# Values estimated by a neural network for known or invented materials (not first-principles results)

With ML-DFT (r2SCAN), we obtain for KCaTc₃IrO₁₂ (P4mm) a formation energy with spin-orbit coupling of -1.73 eV/atom.